crystal; symmetry; case; theory; remark; result
K2ZnGeTe4; I-42m; temperature: 300; ML-r2SCAN+rVV10; -; isotopically pure average lattice thermal conductivity at 300 K (r2SCAN, BTE) 1.4 W m-1 K-1
Ga1 Na1 Te2; #122; (100) slab, from the bulk band edges; ML-hybrid DFT (HSE06); -; ionisation energy 5.8 eV
ML platinum ditelluride contacted by ruthenium(11-20); -; -; ML-r2SCAN+rVV10; -; energy per unit area to separate the interface into unrelaxed slabs 3.2 J/m^2
glassy Si0.91Al0.09O1.676N0.186; -; -; ML-DFT (r2SCAN); a learned potential made the glass; ε(0) 4.4
Ba2 Be1 O4 Ra1; #186; -; ML-r2SCAN+U and HSE06; -; static k value 20
glassy 31.2La2O3-58.2SiO2-10.6Nb2O5 (mol%); -; -; ML-DFT (r2SCAN); a learned potential made the glass; ε(0) 15
Ca2V3B2O12; P-1; at 300 K; ML-r2SCAN+U; -; lattice contribution to thermal conductivity in the isotopically pure limit 4 W m-1 K-1
Pna21 CdP2(100) on I-42d CuInSe2(110); -; -; ML-r2SCAN+rVV10 with HSE06 band edges; -; VBO (CdP2 − CuInSe2) -0.2 eV
Ba1 Be6 F24 Pb3 Sr2; #5; -; ML-hybrid DFT (HSE06); -; estimated energy gap 7.3 eV
film of thorium monophosphide (100) on gadolinium scandate (001); -; -; ML-r2SCAN+rVV10 with HSE06 band edges; "this method failed a lab check; 4f levels left out"; n-type Schottky barrier height 2.3 eV
Al1 Mn2 Pt1; #123; (101) slab; ML-RPBE; -; E_ads of OH (RPBE) -0.9 eV
ML platinum diselenide contacted by nickel disilicide (110); -; -; ML-r2SCAN+rVV10; -; energy per unit area to separate the interface into unrelaxed slabs 0.5 J/m^2
Bi2TeO5(100) with a platinum manganese (110) overlayer; -; -; ML-r2SCAN+rVV10; this method failed a lab check; work of interfacial separation 1.3 J/m^2
La0.5Y0.5Al0.5Sc0.5O3/LaAlO3 on AgTa0.25Nb0.75O3(001); -; -; an ML model of a dielectric-dependent hybrid with spin–orbit coupling; this method failed a lab check; VBO (La0.5Y0.5Al0.5Sc0.5O3 − LaAlO3) -0.2 eV
In0.5Ga0.5As0.5Sb0.5/In0.1875Al0.125Ga0.6875As0.8125P0.1875 heterojunction, strained to InP (001); -; -; ML-HSE06 with spin–orbit coupling; this method failed a lab check; CBO (In0.1875Al0.125Ga0.6875As0.8125P0.1875 − In0.5Ga0.5As0.5Sb0.5) 0.0 eV
NaMnF4·H2O; Pnma; -; ML-hybrid DFT (HSE06); -; ε∞ 2.2